All results below come from a machine-learned surrogate that estimates what the named method would give; none is a calculation or measurement. Some random noise has been added.

Entry for a single Pd interstitial at an interface site in the VSi2 (CrSi2 type)/Ge(001) stack (remark: an idealized interface): ML-estimated r²SCAN dopant segregation energy (best interface site relative to the semiconductor interior, negative if the interface is preferred) = about -2.51 eV.
Using ML-estimated HSE, we find that the complex binding energy (neutral pair from neutral constituents, isolated defects minus complex) for the Sc(i)–O(i) complex in hafnon (hafnium silicate) is 5.4 eV.
Our ML-estimated HSE estimate of the pair dissociation energy (energy needed to split the neutral pair into isolated neutral defects) for Zn on the Mo sublattice as a nearest neighbour of the Ta adatom in single-layer MoSe2 is 2.9 eV.
The table lists the ML-estimated r²SCAN interface segregation energy (referenced to the dopant inside the semiconductor, negative if the best interface site attracts it) for one F atom in an interstitial position sitting between the Mo3Ge film and the Si(111) surface (remark: an idealized interface) as about -1.18 eV.
ML-estimated r²SCAN puts the interfacial work of separation for the Nb(110)/B-type pentoxide-structured Nb2O5(111) interface after the addition of 12.9 H atoms per square nanometre (remark: not checked against measurements) at 1.0 J m⁻².
Question: For the Pd interstitial at an interface site in the Ru/SiGe(110) stack (remark: an idealized interface), what is the interfacial segregation energy in ML-estimated r²SCAN? Answer: about -1.68 eV.
Applied to an interstitial S atom located at the Ge(001)/amorphous Al0.8Y0.2O1.5 boundary (remark: an idealized interface; a learned potential made the glass), ML-estimated r²SCAN gives the interface segregation energy (referenced to the dopant inside the semiconductor, negative if the best interface site attracts it) as -1.5 eV.
Modelling the Ru(0001)/GeO2(0001) (quartz type) interface with B at an areal density of 11.9 nm^-2 (remark: not checked against measurements) with ML-estimated r²SCAN, one finds that the relaxed interfacial work of separation is 0.23 J m⁻².
